ML-DFT-r2SCAN gives BePd5 [#65] a daylight through a 10 nm film of 23.6 %.
ML-DFT-r2SCAN gives Rb3Mn2Ir [#123] a daylight through a 10 nm film of 51.0 %.
ML-DFT-r2SCAN predicts that Ni7Al [#187] has a daylight through a 10 nm film of 22.4 %.
ML-DFT-r2SCAN predicts that Co12AgMg3 [#123] has a daylight through a 10 nm film of 26.3 %.
ML-DFT-r2SCAN gives SrNi2As3F [#69] a daylight through a 10 nm film of 32.2 %.
ML-r2SCAN+rVV10 gives GeTeSe4 [C2/m] a daylight through a 10 nm film of 28.4 %.
ML-DFT-r2SCAN predicts that Pd6Sn5 [#71] has a daylight through a 10 nm film of 27.3 %.
ML-DFT-r2SCAN predicts that Sr2MgP4Ga3 [P-4m2] has a daylight through a 10 nm film of 52.4 %.